A fitted model's guesses for real and hypothetical materials (not simulated directly).

[ML-DFT (r2SCAN)] Zn5Pd4Au5 intermetallic (C2/c, no. 15): average linear thermal expansion coefficient at 300 K = 16.3 ×10⁻⁶ K⁻¹
[an ML model of a learned potential] amorphous Al0.51Si0.38Ta0.11O1.447N0.236: mass per unit volume = 3.38 g cm⁻³
[ML-hybrid DFT (HSE06)] strontium bismuth rhodium oxide Sr3BiRhO6 (R-3c, no. 167), chlorine substituting for oxygen (Cl_O) (remark: further charges may be stable): transition level ε(-/0) measured from the VBM = 2.32 eV
[ML-DFT (r2SCAN)] Sr4Cu12Ir11Pt6 (P21/c): enthalpy of formation = -0.24 eV atom⁻¹
[ML-DFT (r2SCAN)] GeNbSbO5 (P21/c, no. 14), (100) face: ionization potential (IP) = 5.76 eV
[ML-DFT (r2SCAN)] Ta2RhPt (Cmmm): Drude plasma frequency = 6.84 eV
[ML-HSE06 with spin–orbit coupling] In0.5625Ga0.4375P/GaAs on GaAs0.9375P0.0625(001) (remark: this method failed a lab check): valence-band edge of the first layer above that of the second layer = -0.44 eV
[ML-r²SCAN with HSE06's shift] amorphous In6Ge51Te43 (at.%) (remark: a learned potential made the glass; this method failed a lab check): estimated E_Tauc = 0.34 eV
[an ML model of the study of a defect (r²SCAN+rVV10, against HSE06's band edges)] MgBeSn2As4 (I-4), Pb on Sn's site (remark: further charges may be stable): E_form (mid-gap Fermi level, growth conditions favoring the defect) = 0.57 eV
[ML-r²SCAN+rVV10] single-layer HfS2 supported on Ru(10-10): unrelaxed work of adhesion = 2.10 J/m2
[ML-r²SCAN+U] thallium sodium vanadium oxide TlNaVO4 (Pnma, no. 62): modulus of elasticity in shear = 20.5 GPa
[ML-DD-RSH-CAM] BaAg2SnTeO3 (P1, no. 1), barium vacancy (V_Ba) (remark: further charges may be stable): transition level ε(-/0) measured from the VBM = 0.19 eV
[ML-r²SCAN+rVV10 with HSE06 band edges] single-layer BiOBr supported on VTe2 (remark: this method failed a lab check): barrier height Φ_Bn = -0.01 eV
[ML-r²SCAN+rVV10 with HSE06 band edges] monolayer TiS3 on TaN(100) (remark: this method failed a lab check): barrier height Φ_Bn = 0.02 eV
[ML-DFT (r2SCAN)] V2Ag4AsPO12 (Cmce, no. 64): electronic contribution to the dielectric constant = 4.80
[an ML model of the study of a defect (r²SCAN, against HSE06's band edges)] radium cerium oxide Ra2CeO4 (I4/mmm, no. 139), cerium interstitial (Ce_i) (remark: further charges may be stable): E_form (mid-gap Fermi level, growth conditions favoring the defect) = 0.91 eV
[ML-HSE06 with spin–orbit coupling] SiGe (3.125% Ge)/SiGe (65.625% Ge) heterojunction, strained to ZnSe (001) (remark: this method failed a lab check): valence-band edge of the first layer above that of the second layer = -0.34 eV
[ML-hybrid DFT (HSE06)] C11H8Ag2 (Cc): estimated E_g = 3.55 eV
[ML-r²SCAN+rVV10] C10H8Br2CdCl2P2 (P21/c, no. 14): valence-band hole effective mass = 5.0 m0
[ML-DFT (r2SCAN)] Sc5IrAg4 (P4/nmm): Drude plasma frequency = 4.46 eV
[ML-HSE06 with spin–orbit coupling] InGaP (50% In)/GaP heterojunction, strained to GaAs (001) (remark: this method failed a lab check): valence-band edge of the first layer above that of the second layer = -0.18 eV
[ML-DFT (r2SCAN)] Th2Co3 intermetallic (Immm, no. 71), (010) face: H adsorption energy (r2SCAN) = -0.82 eV
[ML-hybrid DFT (HSE06)] amorphous Si0.78Mg0.14Y0.08O1.32N0.33 (remark: a learned potential made the glass): estimated bandgap energy with band tails included = 4.75 eV
[ML-r²SCAN+rVV10] MnIn2Se2S2 (C2, no. 5) (remark: without LO-TO splitting): highest phonon wavenumber at q = 0 (without LO–TO splitting) = 310 cm^-1